Task: estimate the ML-DFT-HSE06 result for RbMgO3 (Cmcm, orthorhombic).
Answer: predicted band gap 4.03 eV

Task: estimate the ML-DFT-HSE06 result for ScBiGeO5 (C2/c, monoclinic).
Answer: predicted band gap 3.93 eV

Q: What does ML-DFT-HSE06 give for ScPt2Ga2 (P21/m)?
A: The predicted band gap is 0.00 eV.

Q: What does ML-DFT-HSE06 give for C11H10N2O (Cc, monoclinic)?
A: The predicted band gap is 3.74 eV.

Task: estimate the ML-DFT-HSE06 result for C9H7F2NO (P-1, triclinic).
Answer: predicted band gap 4.03 eV

Task: estimate the ML-DFT-HSE06 result for PdVTi2N (Pm-3m, cubic).
Answer: predicted band gap 0.00 eV

Q: What does ML-DFT-HSE06 give for Ba12In2Ge6Bi25 (P2/m, monoclinic)?
A: The predicted band gap is 0.00 eV.

Q: What does ML-DFT-HSE06 give for CuFe4VP6O27 (Cc, monoclinic)?
A: The predicted band gap is 1.08 eV.

Task: estimate the ML-DFT-HSE06 result for ScS2 (C2/c, monoclinic).
Answer: predicted band gap 1.81 eV

Task: estimate the ML-DFT-HSE06 result for Si2NiAlO4 (P2/m).
Answer: predicted band gap 0.00 eV

Task: estimate the ML-DFT-HSE06 result for AuScOSe (P2221).
Answer: predicted band gap 2.27 eV

Task: estimate the ML-GW (G0W0 from r2SCAN) result for Cs3Ac2At8Pb (R-3m, rhombohedral).
Answer: predicted band gap 2.53 eV

Task: estimate the ML-HSEsol result for Cu4Ge2HI4Br (P-3m1, trigonal).
Answer: predicted band gap 1.20 eV

Q: What does ML-DFT-HSE06 give for LiZn2InSeTe3 (Pmn21)?
A: The predicted band gap is 2.03 eV.

Task: estimate the ML-DFT-HSE06 result for Sc2SeS2 (Fddd, orthorhombic).
Answer: predicted band gap 1.71 eV

Task: estimate the ML-DFT-HSE06 result for V3GeSe2 (C2/m, monoclinic).
Answer: predicted band gap 0.04 eV

Task: estimate the ML-DFT-HSE06 result for CoFeOF4 (P2/m, monoclinic).
Answer: predicted band gap 3.23 eV

Task: estimate the ML-QSGW result for SnCdCu2Te2S2 (C2, monoclinic).
Answer: predicted band gap 1.03 eV

Task: estimate the ML-DFT-HSE06 result for P3H12NaLiAl7TiF30 (P1, triclinic).
Answer: predicted band gap 3.49 eV

Task: estimate the ML-DFT-HSE06 result for Y6NbTePbO15 (R32).
Answer: predicted band gap 1.84 eV

Task: estimate the ML-DFT-HSE06 result for AgLa2Sb4 (P-4m2, tetragonal).
Answer: predicted band gap 0.00 eV

Task: estimate the ML-DFT-HSE06 result for (PH4)Cl·3HF (P1, triclinic).
Answer: predicted band gap 6.77 eV

Q: What does ML-DFT-HSE06 give for Bi2DyCsTe5 (Pnma, orthorhombic) (remark: 4f levels left out)?
A: The predicted band gap is 1.43 eV.

Q: What does ML-DFT-HSE06 give for Ba2CoBi2 (Ibam)?
A: The predicted band gap is 0.28 eV.

Q: What does ML-DFT-HSE06 give for HgCu2GeTe3S (Cm, monoclinic)?
A: The predicted band gap is 0.44 eV.

Task: estimate the ML-DFT-HSE06 result for Au2MgF8 (P2_1/c, monoclinic).
Answer: predicted band gap 4.19 eV

Q: What does ML-DFT-HSE06 give for AuKAsS3 (C2/m, monoclinic)?
A: The predicted band gap is 1.85 eV.

Task: estimate the ML model of an optimally tuned hybrid with spin-orbit coupling result for Sn9Sr3Ge2Se16 (P2_1/m, monoclinic).
Answer: predicted band gap 1.09 eV

Task: estimate the ML-DFT-HSE06 result for VSn2O4F (P2_1/c, monoclinic).
Answer: predicted band gap 1.99 eV

Task: estimate the ML-DFT-HSE06 result for Eu3YP4O16 (Cm, monoclinic).
Answer: predicted band gap 2.99 eV

Q: What does ML-DD-r2SCANH with spin-orbit coupling give for Sn5Ga4In6Zn5N20 (P2/c, monoclinic)?
A: The predicted band gap is 1.27 eV.

Task: estimate the ML-G0W0 with spin-orbit coupling result for LiYO3 (R-3).
Answer: predicted band gap 6.62 eV